Estimated by a model fitted to DFT

crystal; method; remark; work of separation [J m⁻²]
oP10-CrB4(101)/tetragonal Ir3Si(110); estimated r²SCAN+rVV10; -; 4.91
F-43m CdS(110) on Pnma ScAlO3(100); estimated r²SCAN+rVV10; -; 0.64
GdFeO3-type SrRuO3(010)/cubic LaAlO3(110); estimated r²SCAN+rVV10; this method failed a lab check: work of separation; 1.37
monoclinic As2Se3(010)/monoclinic Lu2WO6(001); estimated r²SCAN+rVV10; -; 0.4
Co(0001) on TiAl-ended Ti3AlN(001) (antiperovskite structure); estimated r²SCAN+rVV10; this method has passed no lab check, and failed one on pairs that react; 3.74
cubic CoAl(110)/tetragonal V8N(110); estimated r²SCAN+rVV10; -; 4.09
orthorhombic MgSiN2(100)/orthorhombic KO(010); estimated r²SCAN+rVV10; -; 0.7
Ni(111)/ZnTiO3(10−14); estimated r²SCAN+rVV10; this method failed a lab check: a work of adhesion's change between two substrates; 1.58
Pm-3m PrMg(111) on P-3m1 MgCl2(0001); estimated r²SCAN+rVV10; this method failed a lab check: work of separation; 0.23
Pm-3m SmRh(110) on Fd-3m LuRh2(110); estimated r²SCAN+rVV10; -; 3.34
Mo(110)/BeO(11−20); estimated r²SCAN+rVV10; this method failed a lab check: a work of adhesion's change between two substrates; 1.31
orthorhombic FeAl6(100)/cubic PdCu3(110); estimated r²SCAN+rVV10; -; 3.99
I-42m Ag2ZnSnS4(001) on Fm-3m BaO(100); estimated r²SCAN+rVV10; -; 0.84
cubic FeCo(110)/trigonal SrZn2P2(0001); estimated r²SCAN+rVV10; this method failed a lab check: work of separation; 2.33
P63/mmc Dy(10-10) on Cmcm La3TaO7(001); estimated r²SCAN+rVV10; this method failed a lab check: work of separation; 2.23
cubic MgS(100)/ReO3-type ScF3(100); estimated r²SCAN+rVV10; -; 0.52
P63/mmc K3Bi(0001) on R-3 ZnTiO3(0001); estimated r²SCAN+rVV10; -; 0.93
rhombohedral ZnPtF6(01-12)/rhombohedral RbDyS2(10-14); estimated r²SCAN+rVV10; -; 0.67
P63/mmc Nb2GaC(0001) on P-31m BaSb2O6(10-12); estimated r²SCAN+rVV10; this method failed a lab check: work of separation; 3.28
rhombohedral B(11-20)/cubic ZrO2(110); estimated r²SCAN+rVV10; -; 2.73
cubic TmMg(100)/tetragonal BiOF(001); estimated r²SCAN+rVV10; this method failed a lab check: work of separation; 2.49
P-43m Cu3TaTe4(100) on F-43m InP(100); estimated r²SCAN+rVV10; -; 0.98
Nb(110)/MoB2(01−12); estimated r²SCAN+rVV10; this method has passed no lab check, and failed one on pairs that react; 5.04
La(001)/rutile-type GeO2(101); estimated r²SCAN+rVV10; this method failed a lab check: a work of adhesion's change between two substrates; 3.83
cubic ZrRu(111)/tetragonal MoSi2(001); estimated r²SCAN+rVV10; -; 4.71
full-Heusler Co2MnGe(110)/tetragonal CrO2(110); estimated r²SCAN+rVV10; -; 2.22
Fddd RuAl2(111) on F-43m GaSb(110); estimated r²SCAN+rVV10; -; 1.43
tetragonal Ta2B(001)/FeB-type ZrGe(110); estimated r²SCAN+rVV10; -; 3.22
hexagonal Sm(0001)/hexagonal Ru7B3(10-10); estimated r²SCAN+rVV10; -; 4.33
Pnma CaZrO3(001) on I-42d ZnSnP2(110); estimated r²SCAN+rVV10; -; 1.19
P63/mmc V2AlC(0001) on Pm-3m TbZn(111); estimated r²SCAN+rVV10; -; 3.67
orthorhombic ScSi(111)/wurtzite CuI(10-10); estimated r²SCAN+rVV10; this method failed a lab check: work of separation; 1.08